Surrogate-model predictions

crystal, space group, system, theory, migration barrier [eV]
fcc iridium, -, Ir-vacancy-assisted migration of Ir-site I, ML-r2SCAN, 2.27
tetragonal O₂Sn, P4₂/mnm, "interstitial Fe (Feᵢ) diffusion, rutile, 1+ charge state", surrogate r2SCAN, 0.23
tetragonal O₃SrTi, I4/mcm, "V_{O}-mediated As_{O} diffusion, tetragonal, 1+ charge state", estimated r2SCAN, 1.34
rhombohedral FOY, R3̄m, "interstitial Cr (Crᵢ) diffusion, rhombohedral, 1+ charge state", ML-estimated r2SCAN, 2.02